Predictions of a model fitted to DFT for known or invented materials (not calculations).

Ca3Ge2Zn4 (space group C2/m)
functional: ML-r2SCAN
plasma frequency ωp: 3.35 eV

Si₀.₁₂₅Ge₀.₈₇₅/In₀.₅Al₀.₅P heterostructure, strained to GaAs (001)
functional: ML-HSE06 + SOC
remark: this method failed a lab check
conduction band offset (In₀.₅Al₀.₅P relative to Si₀.₁₂₅Ge₀.₈₇₅): 0.07 eV

monoclinic ErCo₂GeBi₅O₁₃ (space group P2₁)
functional: ML-HSE06
remark: 4f levels left out
estimated band gap Eg: 3.08 eV

orthorhombic Ti₅Ir₆Zn (space group Immm)
functional: ML-r2SCAN
plasma frequency ωp: 3.67 eV